These calculated values have been blurred a little, so none is exact

approximate HSE06 predicts that the Zn_Al-H_i pair in α-Al2O3 has a pair binding energy at total charge +2 of 0.11 eV.

approximate HSE06 gives the Ge_Zr-Sc_Zr pair in monoclinic ZrO2 in P21/c a binding energy (positive if they attract) (Ge_Zr(0) + Sc_Zr(-1) → Ge_Zr–Sc_Zr(-1)) of 0.36 eV.

approximate r2SCAN predicts that Cl_S bound to a nearest-neighbour S vacancy, q = +1 in WS2 in P63/mmc (bulk 2H) (remark: At the highest saddle the closed shell isn't the lowest electronic state) has an activation energy for migration (at least along [1 0 0]) of 3.25 eV.

approximate r2SCAN predicts that Mn in interstitial configuration with charge +1 in SiC in F-43m (3C) (remark: At the highest saddle the closed shell isn't the lowest electronic state; If the spin changes on the way, to 4 unpaired electrons, the barrier in r2SCAN could be as low as 2.45 eV; If the spin changes on the way, to 4 unpaired electrons, the barrier in HSE06 could be as low as 2.24 eV; If the spin changes on the way, to 2 unpaired electrons, the barrier in r2SCAN in the smaller cell could be as low as 3.25 eV) has a migration barrier (in all three dimensions) of 4.07 eV.

approximate HSE06 gives a nearest-neighbor pair of interstitial Co and Al at a Si site in silicon a binding energy with pair and constituents neutral of 1.61 eV.

approximate HSE06 gives a single Ta atom replacing Hf directly beside the Hf monovacancy in Hf0.5Zr0.5O2 in hafnia's polar orthorhombic form, with Hf and Zr in alternate (001) planes a ε(-1/-3) above the valence band maximum of 1.66 eV.

approximate r2SCAN gives C_i, q = 0 in MgO in Fm-3m (rock-salt, unpaired electrons: 2) a migration barrier (in all three dimensions) of 3.41 eV.

approximate HSE06 gives the nearest-neighbour configuration of the Zn_Ga substitutional defect and the Al_Ga substitutional defect in monoclinic Ga2O3 a transition level above valence band (+1/0) of 0.69 eV.

approximate HSE06 gives the N_P-Zn_In pair in zinc-blende InP (remark: at or just beyond a band edge in HSE06) a 0/-1 level, VBM-referenced of 0.24 eV.

approximate HSE06 gives a complex of a vacant O site and the V_O defect at nearest-neighbour separation in anatase TiO2 (remark: the host may rearrange around v_O–v_O(+3); at or just beyond a band edge in HSE06) a +4/+3 thermodynamic level (from VBM) of 3.46 eV.

approximate HSE06 predicts that Sr occupying one La site adjacent to Y on the La sublattice in hexagonal La2O3 in P-3m1 has a binding energy (positive if they attract) (Sr_La(-1) + Y_La(0) → Sr_La–Y_La(-1)) of 0.02 eV.

approximate HSE06 predicts that In on Zn moving with a neighbouring V_Zn [-1] in ZnS (zinc-blende) has a migration enthalpy (in all three dimensions) of 1.67 eV.

approximate HSE06 predicts that C in place of one Si atom next to a H_i interstitial in zinc-blende SiGe (an ordered alloy) (remark: C_Si–H_i(+1) can rearrange into a lower defect; C_Si–H_i can rearrange into a lower defect; C_Si(0) can rearrange into a lower defect) has a binding energy of the pair in charge state +1 of 0.84 eV.

approximate HSE06 gives interstitial W, q = +2 in CaF2 (fluorite-type) (remark: 4 of the search's elastic bands or relaxations gave no result, which could hide a lower path; r2SCAN's barrier changed by -0.58 eV from the smaller supercell to the larger, so it may not be converged in the cell's size; The program warned of excitonic_instability at the lowest form or on the highest hop, so an electronic state may not be the lowest; At the highest saddle the closed shell isn't the lowest electronic state) a migration barrier (in all three dimensions) of 3.32 eV.

approximate HSE06 predicts that N in place of one O atom paired with a H_i interstitial in zircon-type HfSiO4 (remark: N_O–H_i(+6) may not be converged; the host may rearrange around N_O–H_i(+6)) has a ε(+6/+2) referenced to the valence band edge of 0.81 eV.

approximate HSE06 gives a nearest-neighbor pair of a vacancy on the O site and Al substituting for Si in zircon, ZrSiO4 a stabilization energy of the pair in Al_Si(-1) + v_O(-1) → Al_Si–v_O(-2) of -0.5 eV.

approximate HSE06 predicts that C on N's site next to Li on Al's site in wurtzite AlN (remark: C_N–Li_Al(+3) can rearrange into a lower defect; C_N–Li_Al(+2) has rearranged away from the named sites; C_N–Li_Al can rearrange into a lower defect) has a thermodynamic +3/+2 level above the valence band of 1.07 eV.

approximate r2SCAN gives Zr_i(+2) in ZnSe in F-43m (zinc-blende, unpaired electrons: 2) (remark: The search reached its limit of time before it had tried every likely hop, so a lower path is likelier than usual; If the spin changes on the way, to 0 unpaired electrons, the barrier in r2SCAN could be as low as 0.74 eV; If the spin changes on the way, to 0 unpaired electrons, the barrier in HSE06 could be as low as 0.90 eV) a migration barrier (in all three dimensions) of 1.41 eV.

approximate HSE06 gives the Br interstitial in the -1 charge state in GaAs in F-43m (zinc-blende) a diffusion barrier (in all three dimensions) of 1.26 eV.

approximate HSE06 predicts that the 1NN complex of a single Cd vacancy with the Cl-on-Te substitution in zinc-blende CdTe has a binding energy with the Fermi level at the valence band's top of 0.63 eV.

approximate HSE06 predicts that an extra F atom between lattice sites adjacent to a single Mo atom replacing In in bixbyite In2O3 in Ia-3 (remark: Mo_In–F_i(+2) is lower with its parts further apart) has a charge transition level (+2/+1) below the conduction band minimum of 0.95 eV.

approximate HSE06 gives an extra, interstitial H atom paired with a H atom at an interstitial site in rhombohedral LaAlO3 a position of the +2/0 level above the VBM of 3.23 eV.

approximate HSE06 gives the nearest-neighbour pair of O substituting for N and O occupying one N site in bulk hexagonal BN a fixed-charge binding energy (q = +2) of -1.29 eV.

approximate HSE06 predicts that Al occupying one Ge site and an interstitial H atom on neighbouring sites in quartz-type GeO2 has a binding energy (positive if they attract) (Al_Ge(0) + H_i(+1) → Al_Ge–H_i(+1)) of 0.79 eV.